Estimates for ideal, clean interfaces

At the estimated r2SCAN+rVV10 level, tetragonal Nb<sub>3</sub>Si(100) with an orthorhombic ZrSi(010) overlayer shows a W<sub>sep</sub> of 3.51 J/m2. At the estimated r2SCAN+rVV10 level, Pm-3m TmTl(111) on P-3m1 SrMg2N2(0001) (remark: this method failed a lab check: work of separation) shows a W<sub>sep</sub> of 1.38 J/m2. According to estimated r2SCAN+rVV10, Ca(001) on MgB2(10−11) (aluminium diboride structure) (remark: this method has passed no lab check, and failed one on pairs that react) has a W<sub>sep</sub> of 1.71 J/m2. According to estimated r2SCAN+rVV10, hexagonal BN(0001) with a trigonal Pd<sub>3</sub>P<sub>2</sub>S<sub>8</sub>(0001) overlayer has a W<sub>sep</sub> of 0.15 J/m2. At the estimated r2SCAN+rVV10 level, hexagonal LaSeF(10-10) with a hexagonal ZrNi<sub>3</sub>(10-10) overlayer (remark: this method failed a lab check: work of separation) shows a W<sub>sep</sub> of 0.98 J/m2. According to estimated r2SCAN+rVV10, a Co(0001) coating on OsO<sub>2</sub>(110) (remark: this method has passed no lab check, and failed one on pairs that react) has a W<sub>sep</sub> of 2.56 J/m2. According to estimated r2SCAN+rVV10, Fddd TiGe2(010) on Pm-3m RuAl(111) has a W<sub>sep</sub> of 4.76 J/m2. At the estimated r2SCAN+rVV10 level, fcc Ag(110) with a cubic BaMoO<sub>3</sub>(110) overlayer shows a W<sub>sep</sub> of 1.02 J/m2. At the estimated r2SCAN+rVV10 level, P4/mmm NbRu(111) on Fm-3m K2Te(110) (remark: this method failed a lab check: work of separation) shows a W<sub>sep</sub> of 1.15 J/m2. At the estimated r2SCAN+rVV10 level, hexagonal Pt<sub>2</sub>Ge(11-21) with a tetragonal Ta<sub>5</sub>Ge<sub>3</sub>(101) overlayer shows a W<sub>sep</sub> of 3.57 J/m2. At the estimated r2SCAN+rVV10 level, α-Bi<sub>2</sub>Ti<sub>4</sub>O<sub>11</sub>(201) with a trigonal NiTe<sub>2</sub>(0001) overlayer (remark: this method failed a lab check: work of separation) shows a W<sub>sep</sub> of 0.3 J/m2. At the estimated r2SCAN+rVV10 level, TiSi2-type RuAl<sub>2</sub>(001) with a body-centered tetragonal In(101) overlayer (remark: this method failed a lab check: work of separation) shows a W<sub>sep</sub> of 1.89 J/m2. At the estimated r2SCAN+rVV10 level, monoclinic YTaO<sub>4</sub>(010) with a rhombohedral RbHoO<sub>2</sub>(10-14) overlayer shows a W<sub>sep</sub> of 0.97 J/m2. According to estimated r2SCAN+rVV10, pyrochlore Bi<sub>2</sub>Ir<sub>2</sub>O<sub>7</sub>(111) with a rhombohedral Bi<sub>3</sub>Se<sub>4</sub>(0001) overlayer has a W<sub>sep</sub> of 0.96 J/m2. At the estimated r2SCAN+rVV10 level, tetragonal ZnF<sub>2</sub>(101) with a rhombohedral TlBiS<sub>2</sub>(10-14) overlayer shows a W<sub>sep</sub> of 0.61 J/m2. At the estimated r2SCAN+rVV10 level, I4/mmm TiH2(101) on I41md NbP(101) shows a W<sub>sep</sub> of 2.54 J/m2.